formula & symmetry & method & static ε$_r$ \\
\hline
triclinic NH$_4$Lu$_3$O$_7$ & P$\bar{1}$ & ML-r2SCAN+U+rVV10 and HSE06 & 10.4 \\
monoclinic Co$_2$Ga$_2$Se$_3$S & C2 & ML-r²SCAN & 11.0 \\
orthorhombic NbIrCa2O6 & Cmce, no. 64 & ML-r²SCAN & 22.9 \\
cubic PdS$_2$ & Fd$\bar{3}$m & ML-r²SCAN & 16.0 \\
MgMoO4·H2O & C2/c & ML-r²SCAN & 6.17 \\
trigonal K$_2$O$_2$Se & P$\bar{3}$m1 & ML-r²SCAN & 5.57 \\
triclinic Li$_2$HoAlO$_5$ & P1 & ML-r²SCAN & 11.2 \\
trigonal GaNbF$_6$ & P312 & ML-r²SCAN & 14.0 \\
orthorhombic Cs$_2$FeO$_4$ & Pnma & ML-r2SCANh & 7.3 \\
Zn2SiS4 & I-42m & ML-r²SCAN & 8.0 \\
monoclinic YBiS$_3$ & P2$_1$/m & ML-r2SCAN and r2SCAN+rVV10 & 22.7 \\
orthorhombic Ba$_4$P$_2$O & Cmce & ML-r2SCANh & 35.1 \\
hexagonal SrZnOTe & P6$_3$mc & ML-r2SCAN and r2SCAN+rVV10 & 10.5 \\
AsFr$_{2}$NaO$_{4}$ & Cc, #9 & ML-PBEsol+U & 9.4 \\
monoclinic FePSe & P2$_1$/c & ML-r2SCAN and r2SCAN+rVV10 & 31.0 \\
monoclinic GdLuGaLaO$_6$ & P2$_1$ & ML-HSE & 24.0 \\